ML-r²SCANh predicts that CrKSe$_5$ in P2/m, #10 (remark: without LO-TO splitting) has a highest Γ-point phonon frequency of 304 cm⁻¹. ML-r²SCAN+rVV10 gives P$_2$TeS$_2$ in C2/m, #12 (remark: without LO-TO splitting) a highest Γ-point phonon frequency of 485 cm⁻¹. ML-r²SCAN predicts that rutile-type cobalt(II) fluoride (remark: without LO-TO splitting) has a highest Γ-point phonon frequency of 501 cm⁻¹. ML-r²SCAN+U predicts that VBaO$_4$ in Cm, #8 (remark: without LO-TO splitting) has a highest Γ-point phonon frequency of 1043 cm⁻¹. ML-HSE06 gives strontium magnesium tungstate (Sr$_2$MgWO$_6$) in R3, #146 (remark: without LO-TO splitting) a highest Γ-point phonon frequency of 866 cm⁻¹. ML-PBE0 gives K(O2)2 in P-1 (remark: without LO-TO splitting) a highest Γ-point phonon frequency of 1395 cm⁻¹. ML-r²SCAN+U predicts that CaEuCrSnO6 in Pc (remark: without LO-TO splitting) has a highest Γ-point phonon frequency of 716 cm⁻¹. ML-r²SCAN predicts that TiGe2O6 in C2 (remark: without LO-TO splitting) has a highest Γ-point phonon frequency of 939 cm⁻¹. ML-HSE06 gives Bi$_3$SbO$_6$ in P3$_2$12, #153 (remark: without LO-TO splitting) a highest Γ-point phonon frequency of 661 cm⁻¹. ML-r²SCAN predicts that Sc$_3$Ti in P6$_3$/mmc, #194 (remark: without LO-TO splitting) has a highest Γ-point phonon frequency of 228 cm⁻¹. ML-r²SCAN predicts that lithium indium tungstate (LiInW$_2$O$_8$) in C2/c, #15 (remark: without LO-TO splitting) has a highest Γ-point phonon frequency of 928 cm⁻¹. ML-r²SCAN gives Mo$_3$Ba$_4$Se$_7$ in Fm-3m, #225 (remark: without LO-TO splitting) a highest Γ-point phonon frequency of 267 cm⁻¹. ML-r²SCAN+U predicts that V$_2$CoBa$_3$O$_9$ in C2/m, #12 (remark: without LO-TO splitting) has a highest Γ-point phonon frequency of 842 cm⁻¹. ML-r²SCAN+rVV10 gives HgCu$_2$GeTe$_2$S$_2$ in C2, #5 (remark: without LO-TO splitting) a highest Γ-point phonon frequency of 337 cm⁻¹. ML-r²SCAN gives Al$_4$Nb$_3$Mn$_4$Si in P2/c, #13 (remark: without LO-TO splitting) a highest Γ-point phonon frequency of 419 cm⁻¹. ML-r²SCAN+U gives CoFeO$_5$P in Pnma, #62 (remark: without LO-TO splitting) a highest Γ-point phonon frequency of 1125 cm⁻¹. ML-r²SCAN+rVV10 gives CdCs$_4$Te$_3$ in P4$_2$/mnm, #136 (remark: without LO-TO splitting) a highest Γ-point phonon frequency of 151 cm⁻¹. ML-r²SCAN+rVV10 predicts that Cu2FeSiS4 in Pmn21 (remark: without LO-TO splitting) has a highest Γ-point phonon frequency of 513 cm⁻¹. ML-r²SCAN predicts that HgSrF$_6$ in P-1, #2 (remark: without LO-TO splitting) has a highest Γ-point phonon frequency of 533 cm⁻¹. ML-r²SCAN predicts that Ba$_3$GeO$_5$ in R3m, #160 (remark: without LO-TO splitting) has a highest Γ-point phonon frequency of 759 cm⁻¹. ML-r²SCAN gives Ag2SnGeSe4 in Pmn21 (remark: without LO-TO splitting) a highest Γ-point phonon frequency of 261 cm⁻¹. ML-r²SCAN+rVV10 predicts that Al$_5$CuTe$_8$ in P-42m, #111 (remark: without LO-TO splitting) has a highest Γ-point phonon frequency of 370 cm⁻¹. ML-r²SCAN+U gives NaWF6 in P-1 (remark: without LO-TO splitting) a highest Γ-point phonon frequency of 681 cm⁻¹. ML-r²SCAN gives Zn$_2$BeSi$_2$GeSb$_6$ in P312, #149 (remark: without LO-TO splitting) a highest Γ-point phonon frequency of 464 cm⁻¹. ML-r²SCAN predicts that triclinic Ag2ZnVBa2Se3F10 in #2 (remark: without LO-TO splitting) has a highest Γ-point phonon frequency of 549 cm⁻¹. ML-r²SCAN gives Sr$_2$YB$_2$O$_6$Cl in P2$_1$/m, #11 (remark: without LO-TO splitting) a highest Γ-point phonon frequency of 1358 cm⁻¹. ML-r²SCANh gives VCs$_4$Se$_4$ in P-42$_1$c, #114 (remark: without LO-TO splitting) a highest Γ-point phonon frequency of 316 cm⁻¹. ML-r²SCAN+U predicts that Mn3Zn2HgMo6O21 in P21/c (remark: without LO-TO splitting) has a highest Γ-point phonon frequency of 924 cm⁻¹. ML-HSEsol predicts that LiCs$_2$Ge$_3$Sb in P2$_1$3, #198 (remark: without LO-TO splitting) has a highest Γ-point phonon frequency of 359 cm⁻¹. ML-r²SCAN gives Ir$_2$MgS$_4$ in Fd-3m, #227 (remark: without LO-TO splitting) a highest Γ-point phonon frequency of 405 cm⁻¹. ML-r²SCAN+rVV10 gives orthorhombic BaCaMgSb2 in Cmc21 (remark: without LO-TO splitting) a highest Γ-point phonon frequency of 269 cm⁻¹. ML-r²SCAN gives SrCaCuF6 in C2/c (remark: without LO-TO splitting) a highest Γ-point phonon frequency of 485 cm⁻¹.